# Surrogate-model predictions for known or invented materials (not first-principles results)

Task: estimate the ML-r2SCAN+rVV10 with HSE06 band edges result for Bi(0001)/BiOCl monolayer (remark: this method failed a lab check).
Answer: electron injection barrier -0.16 eV

Task: estimate the ML-r2SCAN+rVV10 result for Li(110) on W2C(101) (ζ-Fe2N structure) (remark: this method failed a lab check).
Answer: separation work 2.60 J/m²

Q: What does ML-r2SCAN meta-GGA give for Cs3W8O16 (C2/m)?
A: The shear modulus is 37.6 GPa.

Task: estimate the ML-r2SCAN+rVV10 result for 2L-CuI (remark: this method failed a lab check).
Answer: work of adhesion (W$_{ad}$) 0.255 J/m²